# Values estimated by a neural network for known or invented materials (not simulated directly)

Formula	Symmetry	Method	Real part of the dielectric function at 633 nm
SrAg2P2	P6_3/mcm	ML-DFT (r2SCAN)	4.2
Th2U2C7	Fd-3m	ML-DFT (r2SCAN)	1.7
Ru3Ir5	Cmmm	ML-DFT (r2SCAN)	-22.0
AuZn6Ga	P-1	ML-DFT (r2SCAN)	-19.0
SrZrPd	P4/nmm	ML-DFT (r2SCAN)	0.1
Sc5P2S4	C2/m	ML-DFT (r2SCAN)	8.4
Y2N	P-3m1	ML-DFT (r2SCAN)	0.2
Rh2RuIn	P4/mmm	ML-DFT (r2SCAN)	-15.5
Y2Ag2Sn	P4/mbm	ML-DFT (r2SCAN)	-1.0
Rb2V5SiAg2Te12	P1	ML-r²SCAN+rVV10	9.3
Zr9Hf4O3	P6_3/mmc	ML-DFT (r2SCAN)	1.9
La2Rh6Si	R-3m	ML-DFT (r2SCAN)	-1.4
Ta6CuBiB9W2	Cmcm	ML-DFT (r2SCAN)	2.2
BaMg13	Fm-3c	ML-DFT (r2SCAN)	-25.8
UAs2	C2/m	ML-DFT (r2SCAN)	9.2
Zr3PtAu2Al3	P-62m	ML-DFT (r2SCAN)	3.7
YMgPd2Zn2	P-3m1	ML-DFT (r2SCAN)	-12.3
Be2Al12SiNiPd3	Cm	ML-DFT (r2SCAN)	0.5
Y7Pd2SSe	Imm2	ML-DFT (r2SCAN)	-1.9
Sr10ZrIn6Ga5Sn2	P4mm	ML-DFT (r2SCAN)	-4.1
La3Rh4As4	Immm	ML-DFT (r2SCAN)	5.7
K3AuMg4	Pmmn	ML-DFT (r2SCAN)	-10.1
Y4Ti5Cu2Ir5	P2_1/m	ML-DFT (r2SCAN)	2.2
Th7Pd3	P6_3mc	ML-DFT (r2SCAN)	-19.1